Surrogate-model predictions

hexagonal Hf₅Si₃(101̄0) on top of cubic Fe₄N(100) was studied in ML-predicted r2SCAN+rVV10, where its work of separation equals 4.7 J/m². Al(001) in contact with N-terminated TaN(112̄1) (ε-TaN type) was studied in ML-predicted r2SCAN+rVV10 (remark: this method has passed no lab check, and failed one on pairs that react), where its work of separation equals 2.5 J/m². Ga(010) in contact with Ti-terminated 211 MAX-structured Ti₂SnC(0001) was studied in ML-predicted r2SCAN+rVV10 (remark: this method has passed no lab check, and failed one on pairs that react), where its work of separation equals 3.6 J/m². Within ML-predicted r2SCAN+rVV10, R-3m Ba2NF(01-12) on C2221 BaNb2O6(010) is found to have a work of separation of 0.5 J/m².